At the ML-DFT (PBEsol) level, Zr2FeNi (Amm2) shows a compression modulus of 146 GPa.

At the ML-r2SCAN+rVV10 level, Mg4Cd9In3Si6Bi2 (Fmmm) shows a compression modulus of 56 GPa.

At the ML-DFT (r2SCAN) level, Sc2CoBe3 (R-3m, No. 166) shows a compression modulus of 100 GPa.

At the ML-r2SCAN+rVV10 level, Mg2Zn4Mn2P2Te5 (I-4m2, No. 119) shows a compression modulus of 55 GPa.

According to ML-r2SCAN+rVV10, YZrGe2 (Amm2, No. 38) has a compression modulus of 108 GPa.

At the ML-DFT (r2SCAN) level, CaY2Al3O9 (P-3m1, No. 164) shows a compression modulus of 205 GPa.

At the ML-DFT (r2SCAN) level, TiRhPdGa (F-43m, No. 216) shows a compression modulus of 190 GPa.

At the ML-r2SCAN+rVV10 level, Ba3Ge6PdSe12 (Pmmm, No. 47) shows a compression modulus of 32.0 GPa.

At the ML-r2SCAN+rVV10 level, Au3In3S8 (R-3m, No. 166) shows a compression modulus of 76 GPa.

At the ML-DFT (r2SCAN) level, Ta2Ir3Pt24Rh3W3 (Pmmm) shows a compression modulus of 287 GPa.

At the ML-r2SCAN+rVV10 level, C10H12MnN2O8S2 (P21/c) shows a compression modulus of 24.9 GPa.

According to ML-DFT (r2SCAN), Ba8Nb7W7O30 (Cmmm, No. 65) has a compression modulus of 195 GPa.

According to ML-r2SCAN+U, Sr3Cr(BO3)3 (R-3, No. 148) has a compression modulus of 104 GPa.

At the ML-DFT (r2SCAN) level, Al2In4SnRh2 (P-6c2, No. 188) shows a compression modulus of 91 GPa.

According to ML-DFT (r2SCAN), Zr2AuP (P-62m) has a compression modulus of 144 GPa.

According to ML-r2SCAN+U, Ba2Co2NiN2O13 (Pmmn, No. 59) has a compression modulus of 68 GPa.